| crystal | symmetry | theory | plasma frequency [eV] |
|---|---|---|---|
| Ge$_{3}$Ir$_{2}$Pt$_{3}$RhAu$_{3}$ | #139 | ML-DFT-r2SCAN | 4.6 |
| Zr6Ga5Al | Immm | ML-DFT-r2SCAN | 4.7 |
| Cs$_{3}$NaCd$_{2}$F$_{9}$ | #164 | ML-DFT-r2SCAN | 0.6 |
| Y8Pt3GeTe4 | R-3m | ML-r2SCAN+rVV10 | 2.3 |
| Sc$_{7}$As$_{2}$PSe$_{3}$S | #121 | ML-DFT-r2SCAN | 4.1 |
| LaNdNi8Sn4 | Pc | ML-DFT-r2SCAN | 2.3 |
| Ba$_{2}$SrIn$_{2}$ | #12 | ML-DFT-r2SCAN | 1.8 |
| Ac2InTe | Cmcm | ML-r2SCAN+rVV10 | 2.5 |
| W$_{4}$Au$_{2}$Si$_{7}$ | #12 | ML-DFT-r2SCAN | 2.6 |
| Y2Au3Al5 | Cmc21 | ML-DFT-r2SCAN | 3.4 |
| GdNi$_{3}$Al$_{9}$ | #12 | ML-DFT-r2SCAN | 3.6 |
| Ba$_{3}$Pd$_{3}$Al | #63 | ML-DFT-r2SCAN | 2.4 |